## gallium lanthanum tantalum oxide glass (La/(Ga+La+Ta) = 0.17, Ta/(Ga+La+Ta) = 0.06)
an ML model of a learned potential results
density ρ: 4.98 g/cm^3

## Ge–Sb–Se–S glass (25 at.% Ge, 12 at.% Sb, 48 at.% Se and 15 at.% S)
an ML model of a learned potential results
density ρ: 4.24 g/cm^3

## Ge–Sb–Se glass (12 at.% Ge, 17 at.% Sb and 71 at.% Se)
an ML model of a learned potential results
density ρ: 4.58 g/cm^3

## Sn–Te–Se glass (26 at.% Sn, 34 at.% Te and 40 at.% Se)
an ML model of a learned potential results
density ρ: 5.06 g/cm^3

## SiMgTiOx glass (Si:Mg:Ti = 63:28:9)
an ML model of a learned potential results
density ρ: 2.48 g/cm^3

## amorphous Ir30Te70
an ML model of a learned potential results
density ρ: 5.27 g/cm^3

## amorphous Ge13Se69Ga18
an ML model of a learned potential results
density ρ: 4.28 g/cm^3

## Ga–Sb–Te glass (77 at.% Ga, 16 at.% Sb and 7 at.% Te)
an ML model of a learned potential results
density ρ: 5.10 g/cm^3

## amorphous Sb83Al17 oxide
an ML model of a learned potential results
density ρ: 4.25 g/cm^3

## amorphous As19Ga21S60
an ML model of a learned potential results
density ρ: 3.15 g/cm^3

## amorphous Si71Mg22La7 oxide
an ML model of a learned potential results
density ρ: 2.68 g/cm^3

## AlMgTaOx glass (Al:Mg:Ta = 45:35:20)
an ML model of a learned potential results
density ρ: 4.45 g/cm^3